Learned estimates of DFT results (not simulated directly)

Task: estimate the ML-r²SCAN+U+rVV10 result for TcAgNa₄H₈ in Cmmm.
Answer: electron mass (along c) 0.94 m_e

Q: What does ML-r2SCAN meta-GGA give for Ta₇B₂Sb₇O₃₈ in P3?
A: The electron mass (along c) is 0.78 m_e.

Q: What does ML-r2SCAN meta-GGA give for CuKRbF₄ in P6₃?
A: The electron mass (along c) is 11.9 m_e.

Q: What does ML-r²SCAN+U give for HfCoTlF₇ in Cmcm?
A: The electron mass (along c) is 19.2 m_e.